Formula & Theory & Remark & Result \\
\hline
Ga$_{0.125}$Al$_{0.875}$P/GaAs$_{0.0625}$P$_{0.875}$Sb$_{0.0625}$ (substrate: GaAs(001)) & ML-HSE06 + spin-orbit coupling & this method failed a lab check & valence band offset (Al$_{0.875}$Ga$_{0.125}$P relative to GaAs$_{0.0625}$P$_{0.875}$Sb$_{0.0625}$) -0.7 eV \\
Ga$_{0.75}$In$_{0.25}$Sb/In$_{0.5625}$Al$_{0.0625}$Ga$_{0.375}$P (substrate: In$_{0.75}$Al$_{0.25}$As(001)) & ML-HSE06 + spin-orbit coupling & this method failed a lab check & valence band offset (In$_{0.25}$Ga$_{0.75}$Sb relative to In$_{0.5625}$Al$_{0.0625}$Ga$_{0.375}$P) 1.0 eV \\
Ge$_{0.3125}$Si$_{0.6875}$/Ge$_{0.15625}$Si$_{0.84375}$ (substrate: Zn$_{0.4375}$Mg$_{0.5625}$S(110)) & ML-HSE06 + spin-orbit coupling & this method failed a lab check & valence band offset (Si$_{0.6875}$Ge$_{0.3125}$ relative to Si$_{0.84375}$Ge$_{0.15625}$) 0.1 eV \\
Ga$_{0.5}$In$_{0.5}$As/In$_{0.125}$Al$_{0.875}$As$_{0.625}$P$_{0.375}$ (substrate: GaSb(001)) & ML-HSE06 + spin-orbit coupling & this method failed a lab check & valence band offset (In$_{0.5}$Ga$_{0.5}$As relative to In$_{0.125}$Al$_{0.875}$As$_{0.625}$P$_{0.375}$) 0.4 eV \\